BiNaNiO6W (space group P2_1) by ML-r²SCAN => m_e* 4.1 m0
Br6K3Na2Tl (space group C2/m) by ML-r2SCAN+rVV10 => m_e* 0.77 m0
AsFHgSr (space group P4/nmm) by ML-HSE06 with spin-orbit coupling where it matters, over all directions => m_e* 0.154 m0
CaY2Si3O10 (space group P21/m) by ML-r²SCAN => m_e* 0.53 m0
Li5NaO3 (space group P4/nmm) by ML-r²SCAN => m_e* 0.59 m0
Cs3W2NCl10 (space group I4/mmm) by ML-r2SCAN+U => m_e* 3.3 m0
F2GeO (space group C2/m) by ML-r2SCAN+rVV10 => m_e* 0.61 m0
AgNaRbSb (space group P2_1/m) by ML-r2SCAN+rVV10 => m_e* 0.33 m0
CuMgO2 (space group R3m) by ML-HSE06 with spin-orbit coupling where it matters, over all directions => m_e* 1.62 m0
BaBr4Mg (space group Cmc2_1) by ML-r²SCAN => m_e* 0.42 m0
C7H8Cl2O3 (space group Pnma) by ML-r2SCAN+rVV10 => m_e* 6.3 m0
TlMnCl4 (space group P-1) by ML-r2SCAN+U+rVV10 => m_e* 1.95 m0
trimagnesium dinitride (Mg3N2) (space group R-3) by ML-r2SCAN, without spin-orbit coupling, over all directions => m_e* 0.228 m0
KIn2TiCl6 (space group P-1) by ML-r2SCAN+U+rVV10 => m_e* 5.5 m0
BBaNaSe3 (space group C2/m) by ML-r2SCAN+rVV10 => m_e* 0.82 m0
Ag2Cd3Cl8 (space group P-1) by ML-r2SCAN+rVV10 => m_e* 0.36 m0
MgAlBO4 (space group P21/m) by ML-r²SCAN => m_e* 0.47 m0
C8H3F2NO (space group P-1) by ML-r²SCAN => m_e* 5.0 m0
TiHSI (space group R3m) by ML-r2SCAN+rVV10 => m_e* 1.30 m0
CsNaCl3 (space group P4/mbm) by ML-r2SCAN+rVV10 => m_e* 4.5 m0
Cu2SnSrTe2 (space group Pnma) by ML-r2SCAN+rVV10 => m_e* 0.39 m0
C17H9ClN2O2 (space group P-1) by ML-r2SCAN+rVV10 => m_e* 6.4 m0
Cl6CsPbPu (space group C2) by ML-r2SCAN+U+rVV10 => m_e* 34 m0
FH11N18 (space group Cm) by ML-r2SCAN+rVV10 => m_e* 9.1 m0